Values estimated by a neural network for real and hypothetical materials (not simulated directly)

## Ni3Mo9C6N8 in P63/mmc
ML-r²SCAN results
volume: 9.7 Å³/atom

## Ag2Fe3S3 in I-4m2
ML-r²SCAN results
volume: 17 Å³/atom

## YIrSn4 in P4/mmm
ML-r²SCAN results
volume: 24 Å³/atom

## Rb2Bi3As3Te in P-3m1
ML-r2SCAN+rVV10 results
volume: 34 Å³/atom

## NaLi2Gd2AlSi2O8F4 in Ibca
ML-HSE results
volume: 11 Å³/atom

## Si2TeO3 in P21/c
ML-HSEsol results
volume: 18 Å³/atom

## SmHo7Ti12Si16 in C2
ML-r2SCAN+rVV10 results
volume: 18 Å³/atom

## Zn2FeSO6 in I4/m
ML-r²SCAN results
volume: 10.2 Å³/atom

## La2SrMg in P4mm
ML-r²SCAN results
volume: 38 Å³/atom

## Y2AgInTe5 in Cmc21
ML-r2SCAN+rVV10 results
volume: 30 Å³/atom

## SiP2 in Fdd2
ML-r²SCAN results
volume: 21 Å³/atom

## SnRu8Pt7 in Pm-3m
ML-r²SCAN results
volume: 15 Å³/atom

## Co12InAs3 in P63/mmc
ML-r²SCAN results
volume: 12 Å³/atom

## NbCoNi2 in P4/mmm
ML-r²SCAN results
volume: 12 Å³/atom

## Sr3Mn2TiO9 in P-3m1
ML-r2SCAN+U results
volume: 11 Å³/atom

## ScVSb3 in Pbcm
ML-r2SCAN+rVV10 results
volume: 23 Å³/atom

## CoNi4O8 in R-3m
ML-HSE results
volume: 10.0 Å³/atom

## Ba16Mg4Cr5In15 in P4/mmm
ML-r²SCAN results
volume: 35 Å³/atom

## Ba3Ga4O9 in R-3m
ML-HSE results
volume: 15 Å³/atom

## Te2Se2O3 in P-62c
ML-r2SCAN+rVV10 results
volume: 21 Å³/atom

## CsTeOF5 in P212121
ML-r²SCAN results
volume: 18 Å³/atom

## Li2GeTe3 in Cmc21
ML-r2SCAN+rVV10 results
volume: 30 Å³/atom

## KBiCuTaBa6 in R3
ML-HSE results
volume: 50 Å³/atom

## ZrTiIn5GePd8 in Pc
ML-r²SCAN results
volume: 17 Å³/atom